Estimates, from a fitted model

# ML-estimated polycrystalline shear modulus [GPa]; ML-estimated linear thermal expansion coefficient [ppm/K]; ML-estimated bulk modulus [GPa]; ML-estimated Debye temperature [K]
Ti3ScPd2: 45.8 11.4 124 321
NiNb$_2$F$_{12}$ (nickel niobium fluoride): 19.8 22.7 21.3 303
Sn-Zn compound SnZn$_2$: 25.6 18.3 57 250
GaSi$_2$B$_3$: 107 5.7 132 742
Sm$_{1.9}$Zr$_2$Tl$_{0.1}$O$_7$ (samarium zirconium thallium oxide): 86 8.8 169 503
TmFeGe$_3$ (thulium iron germanide): 49.1 13.9 103 301
Ca(AgO)$_2$: 29.3 15.5 90 260
Gd$_{0.98}$Nd$_{0.02}$ScO$_3$ (gadolinium neodymium scandium oxide): 91 9.1 176 513
La6MgH2Pb12O23: 24.6 15.2 51 224
Ne$_{0.94}$Er$_{0.06}$: 2.66 39.0 2.81 108
BaCuSb (barium copper antimonide): 31.4 15.3 49.1 250
Sm$_{0.1}$Pr$_{0.9}$CoO$_3$ (samarium praseodymium cobalt oxide): 89 10.0 171 471
Ga-Cr compound Ga$_2$Cr: 45.8 19.6 90 330
Ir-Pt compound Ir$_{0.9}$Pt$_{0.1}$: 178 6.7 337 364
Sr$_4$Zr$_3$IrO$_{12}$ (strontium zirconium iridium oxide): 70 7.4 160 463
Ti$_2$SnSi (titanium tin silicide): 64 10.3 119 415